Surrogate-model predictions

Crystal; Symmetry; Case; Method; Remark; Ε(0/-1) measured down from the conduction band edge [eV]
monoclinic HfO2; P21/c; Mn on Hf's site next to Zr on Hf's site; ML-predicted HSE06; shallow levels aren't counted; 3.82